Sr2Pd3Zn4Bi (space group P-4m2) / ML-r2SCAN / formation energy per atom: -0.52 eV atom⁻¹
Ti2AlC(0001) contact on O(10-10) (P3_121) / ML-r²SCAN+rVV10 with HSE06 band edges (remark: this method failed a lab check) / n-type Schottky barrier height: 1.27 eV
amorphous Ge34As10S56 / ML-r²SCAN+D3 (remark: a learned potential made the glass) / formation energy per atom (ΔEf): -0.20 eV atom⁻¹
PrSbS3 (101) surface (space group P2_1/c) / ML-r²SCAN+D4 / surface energy per unit area: 0.39 J m-2
AlP(110) deposited on CuBS2(110) / ML-r²SCAN+rVV10 (remark: this method failed a lab check) / work of interfacial separation: 0.75 J m-2
BaCuAgF8 (space group I422) / ML-r2SCAN / formation energy per atom: -2.14 eV atom⁻¹
CaMoSiO5 (space group C2/c) / ML-r²SCAN+U (remark: without LO-TO splitting) / highest Γ-point phonon frequency: 956 1/cm
AgAl9TiZr3Ca3 (space group Cmcm) / ML-r2SCAN / shear modulus of elasticity: 54 GPa
amorphous 52SnO2·35SiO2·13ZnO / ML-r²SCAN+rVV10 (remark: a learned potential made the glass) / formation energy per atom (E_form): -2.12 eV atom⁻¹
NiSr2O3 (space group Immm), migration of the Sr vacancy, ion charge: 2, path: the easiest / ML-HSE06 on a learned potential's paths / migration energy: 1.35 eV
GdBO3 (space group Pmm2), at 300 K / ML-r2SCAN / isotopically pure lattice thermal conductivity: 4.3 W m⁻¹ K⁻¹
largely disordered CdHf–ZrO2 interface, with 7 interfacial O atoms per nm² / ML-r2SCAN (remark: a learned potential made the glass) / W_sep (unrelaxed): 3.95 J m-2
RuScGe2 (041) surface (space group Pbam) / ML-r2SCAN / surface energy per unit area: 1.44 J m-2
CuAu3Ti8Te12 (space group P1) / ML-r²SCANh / predicted band-gap energy: 0.57 eV
amorphous Ti45Ni39Hf16 oxide / ML-r²SCAN with HSE06's shift (remark: a learned potential made the glass; this method failed a lab check) / predicted Eg (Tauc): 4.03 eV
BiAgGeTe4 (space group I-4) / ML-r²SCAN+rVV10 / hole effective mass: 0.52 m0
Ga2Pt2ScLa (space group P-3m1) / ML-r2SCAN / shear modulus of elasticity: 33.4 GPa
amorphous 53HfO2·23MgO·16GeO2·8TeO2 / ML-r2SCAN (remark: a learned potential made the glass) / zero-frequency dielectric constant: 15.3
TiBa2S4 (space group I4/mmm) / ML-r²SCAN+rVV10 / hole effective mass: 0.89 m0
monolayer HfS2 on Cd(0001) / ML-r²SCAN+rVV10 with HSE06 band edges (remark: this method failed a lab check) / n-type Schottky barrier height: 0.23 eV
GaMgAgTe3 (space group P3_221) / ML-r²SCAN+rVV10, averaged at 300 K / average effective mass of holes: 0.65 m0
CdS(10-10) contacted by ErZn12 / ML-r²SCAN with HSE06 band edges (remark: this method failed a lab check; 4f levels left out) / n-type Schottky barrier height: 0.05 eV
LaPt2(100) deposited on Ti3Al(10-10), coincidence cell 4 / ML-r²SCAN+rVV10 (remark: this method failed a lab check) / work of interfacial separation: 3.67 J m-2
RaCaB2O5 (space group C2) / ML-r2SCAN (remark: without LO-TO splitting) / highest Γ-point phonon frequency: 1384 1/cm